An aluminum-on-magnesium substitution (Al(Mg)) in MgGe2O5 in P-1 was studied in ML-DFT-HSE06 (remark: further charges may be stable), where its trap level Et − Ev (1+/0) equals 4.69 eV.
Within ML-r²SCAN with HSE06 band edges, interstitial O in MgAl2O4 in P4122 (remark: further charges may be stable) is found to have a trap level Et − Ev (1+/0) of 1.27 eV.
S on N's site in Li3BN2 in P21/c was studied in ML-r²SCAN with HSE06 band edges (remark: further charges may be stable), where its trap level Et − Ev (1+/0) equals 3.15 eV.
Mn on V's site in Fe3VSe4 in P-4 was studied in ML-DD-RSH-CAM (remark: further charges may be stable), where its trap level Et − Ev (1+/0) equals 0.14 eV.
Interstitial copper (Cu(i)) in Cu5SiAsS7 in P2_1 was studied in ML-r²SCAN+rVV10 with HSE06 band edges (remark: further charges may be stable), where its trap level Et − Ev (1+/0) equals 1.09 eV.
A missing arsenic atom (v(As)) in Sn4Cd3Be3Te2As12 in I-42m was studied in ML-DFT-HSE06 (remark: further charges may be stable), where its trap level Et − Ev (1+/0) equals 0.26 eV.
Within ML-DFT-HSE06, interstitial hydrogen (H(i)) in caesium selenocyanate in Pnma (remark: further charges may be stable) is found to have a trap level Et − Ev (1+/0) of 2.18 eV.
A Mn dopant on an Y site in InYN2 in #33 was studied in ML-r²SCAN with HSE06 band edges (remark: further charges may be stable), where its trap level Et − Ev (1+/0) equals 1.30 eV.
Within ML-r²SCAN with HSE06 band edges, a bromine-on-selenium substitution (Br(Se)) in scandium sesquiselenide in C2/m (remark: further charges may be stable) is found to have a trap level Et − Ev (1+/0) of 1.37 eV.
Antisite zinc on the aluminum sublattice (Zn(Al)) in AlInZnSe4 in I-4 was studied in ML-DFT-HSE06 (remark: further charges may be stable), where its trap level Et − Ev (1+/0) equals 0.17 eV.
Within ML-r²SCAN with HSE06 band edges, a strontium-on-silver substitution (Sr(Ag)) in AgSnO5As in C2/c (remark: further charges may be stable) is found to have a trap level Et − Ev (1+/0) of 2.30 eV.
A chlorine-on-sulfur substitution (Cl(S)) in Pd3As2S8 in P-3m1 was studied in ML-DFT-HSE06 (remark: further charges may be stable), where its trap level Et − Ev (1+/0) equals 1.67 eV.
Antisite phosphorus on the oxygen sublattice (P(O)) in ZnYPO in P4/nmm was studied in ML-DFT-HSE06 (remark: further charges may be stable), where its trap level Et − Ev (1+/0) equals 1.02 eV.
Within ML-r²SCAN with HSE06 band edges, F on O's site in BaZr5O11 in P21/c (remark: further charges may be stable) is found to have a trap level Et − Ev (1+/0) of 4.96 eV.
A missing nitrogen atom (v(N)) in MgSr2N2 in I4/mmm was studied in ML-DD-RSH-CAM (remark: further charges may be stable), where its trap level Et − Ev (1+/0) equals 1.87 eV.
F on Se's site in MgMnSe2 in Pna21 was studied in ML-r²SCAN with HSE06 band edges (remark: further charges may be stable), where its trap level Et − Ev (1+/0) equals 2.36 eV.